Estimates from a network trained on simulations.

[ML-r²SCAN on a learned potential's paths] BCuNbRu2 [P4/mmm], Ru hopping between interstitial positions, path: the easiest: migration barrier = 0.68 eV
[ML-DFT-r2SCAN] BiGa gate electrode on amorphous zirconia, with 2 interfacial O atoms per nm² (remark: a learned potential made the glass): unrelaxed work of separation = 1.66 J/m²